Surrogate-model predictions

## cubic BN, 1NN complex of the Ga_N substitutional defect with Ni at an interstitial site
ML-predicted HSE06 results
remark: shallow levels aren't counted
thermodynamic +2/+1 level above the valence band: 1.19 eV

## HfZrO4 (Pc), Si on Hf's site next to interstitial O, an ordered alloy
estimated HSE06 results
complex binding energy, Si_Hf(+1) + O_i(0) → Si_Hf–O_i(+1): 1.04 eV

## bixbyite Sc2O3, 0 state of mobile interstitial Cu
ML-predicted r2SCAN results
rate-limiting migration barrier: 0.75 eV

## α-GaN, S_N-Y_Ga complex
estimated HSE06 results
complex binding energy for total charge +1: -0.15 eV

## zinc-blende InP, As at an In site next to Fe on the In site
ML-HSE06 results
binding energy (positive if they attract) (Fermi level at the valence band's top): 0.04 eV

## α-Al2O3, nearest-neighbour pair of As substituting for O and the Mg_Al substitutional defect
ML-HSE06 results
energy released by the reaction As_O(+5) + Mg_Al(0) → As_O–Mg_Al(+5): 2.6 eV

## Si (Fd-3m), Sb migration by the vacancy mechanism, diamond-cubic, on Si's site, paired with a vacancy of Si, charge 0
ML-r2SCAN results
migration energy: 1.28 eV

## monoclinic ZrO2 (P21/c), Y at a site normally held by Zr paired with one K atom in an interstitial position at nearest-neighbour distance
ML-estimated HSE06 results
remark: shallow levels aren't counted
transition level above valence band (+1/0): 0.35 eV